Estimated by a model fitted to DFT

We ran surrogate HSE06 on substitutional niobium on the gallium site complexed with substitutional sulfur on the nitrogen site in wurtzite GaN [P6₃mc, No. 186] and found that its E_bind for neutral pair from neutral constituents (energy cost of separating the pair) is 0.38 eV.

When substitutional sulfur on the arsenic site complexed with substitutional sulfur on the arsenic site in zinc-blende BAs is calculated with ML-predicted HSE06, the E_bind for n-type limit, EF = Ec (energy cost of separating the pair) is 0.87 eV.

When beryllium in an interstitial position complexed with fluorine in an interstitial position in diamond cubic Si is calculated with ML-predicted HSE06, the E_bind for EF = Ev + Eg/2 (energy cost of separating the pair) is 1.23 eV.

When substitutional titanium on the beryllium site complexed with cobalt in an interstitial position in wurtzite BeO [P6₃mc, No. 186] is calculated with ML-HSE06, the E_bind for Ti_{Be}²⁺ + Coᵢ²⁺ → (Ti_{Be}–Coᵢ)⁴⁺ (energy cost of separating the pair) is -2.51 eV.